Predictions of a model fitted to DFT (not first-principles results).

When a neutral calcium vacancy in tetragonal dicalcium silicate (space group I4/mmm) (Ca-rich) is calculated with ML-r2SCAN meta-GGA, the E_f is 9.08 eV.